Machine-learning estimates for real and hypothetical materials

Q: What does ML-r²SCAN+rVV10 give for orthorhombic Ag₂BaSnSe₄(001) covered by tetragonal HfO₂(001)?
A: The interface dipole potential step ΔV is 0.23 eV.

Task: estimate the ML-r²SCAN+rVV10 shifted to the HSE06 gap result for trigonal Ce₂H₂ICl₃ (space group P3m1, #156).
Answer: E_onset (direct absorption, α = 10/μm) 5.43 eV

Q: What does ML-r2SCAN meta-GGA give for cubic Sr₂Ru (space group Fm3̄m, #225)?
A: The interband contribution to ε_2 at 0.75 eV is 16.6.

Task: estimate the ML-r²SCAN+rVV10 result for rhombohedral Co(O₂)₄ (space group R3̄m, #166).
Answer: vibrational free energy F_vib at T = 1000 K -279 meV atom⁻¹

Task: estimate the ML-r²SCAN+rVV10 result for triclinic ZnIn₂Te₃S (space group P1, #1).
Answer: largest gap in the phonon spectrum 62 cm⁻¹

Q: What does ML-r²SCAN+rVV10 give for HfSi glass (atomic ratio Hf:Si = 54:46) (remark: a learned potential made the glass)?
A: The mean number of nearest neighbours is 11.3.

Task: estimate the ML-r²SCAN+SOC result for hexagonal Na₃W₂Cl₉ (space group P6₃/m, #176).
Answer: r²SCAN bandgap including SOC 2.21 eV

Q: What does ML-r2SCAN meta-GGA give for LiRu7Rh4 (space group P3m1)?
A: The maximum plasma frequency is 6.64 eV.

Q: What does ML-r²SCAN+U give for monoclinic CdCoP₂O₇ (space group P2₁/c, #14)?
A: The highest magnetic moment on any atom is 2.63 μ_B.

Q: What does ML-r²SCAN+rVV10 give for Ba6NiSb2 (space group P-62m)?
A: The v_l is 2.72 km/s.

Task: estimate the ML-r2SCAN meta-GGA result for trigonal Y₃AsP₂ (space group P3̄m1, #164).
Answer: interband contribution to ε_2 at 5 eV 8.9

Q: What does ML-r2SCAN meta-GGA give for orthorhombic Y₆RuAg₅ (space group Cmmm, #65)?
A: The interband contribution to ε_2 at 1.5 eV is 10.3.